Machine-learning estimates for known or invented materials (not simulated directly):

Calculations on Sr3Mn2FeO9 [P-3m1] with ML-r2SCAN+U yield a specific heat cv at 298 K of 0.529 J/g·K.
With ML-r2SCAN+rVV10, we obtain for SiAs4S8 [F-43m] a specific heat cv at 298 K of 0.502 J/g·K.
With ML-DFT-r2SCAN, we obtain for SrRhSbO6 [P42nm] a specific heat cv at 298 K of 0.417 J/g·K.
With ML-DFT-r2SCAN, we obtain for BiBO3 [P2_1/c] a specific heat cv at 298 K of 0.309 J/g·K.
Calculations on K4U9CoS3O24 [Cc] with ML-r2SCAN+U yield a specific heat cv at 298 K of 0.307 J/g·K.
With ML-DFT-r2SCAN, we obtain for Ag2BiBO4 [I-4] a specific heat cv at 298 K of 0.301 J/g·K.
With ML-r2SCAN+rVV10, we obtain for SrLaScO4 [P31m] a specific heat cv at 298 K of 0.432 J/g·K.
Calculations on Sr3Sc4O9 [R32] with ML-DFT-r2SCAN yield a specific heat cv at 298 K of 0.546 J/g·K.
With ML-DFT-r2SCAN, we obtain for Ca3Al2P4 [P4_2/mnm] a specific heat cv at 298 K of 0.673 J/g·K.
Calculations on Cs3Ag3Te2PSe3S2 [P1] with ML-r2SCAN+rVV10 yield a specific heat cv at 298 K of 0.255 J/g·K.
With ML-DFT-r2SCAN, we obtain for PbCrPtO6 [P4_2nm] a specific heat cv at 298 K of 0.304 J/g·K.
Calculations on AuAcTe2 [R3m] with ML-r2SCAN+rVV10 yield a specific heat cv at 298 K of 0.147 J/g·K.
Calculations on BaSm2Se4 [Pnma] with ML-r2SCAN+rVV10 yield a specific heat cv at 298 K of 0.223 J/g·K.
With ML-DFT-r2SCAN, we obtain for Ta3In [P4/nmm] a specific heat cv at 298 K of 0.145 J/g·K.
With ML-r2SCAN+U, we obtain for Al2V2O7 [C2/c] a specific heat cv at 298 K of 0.712 J/g·K.
Calculations on Sr2LaCeI8 [C2/c] with ML-r2SCAN+U yield a specific heat cv at 298 K of 0.201 J/g·K.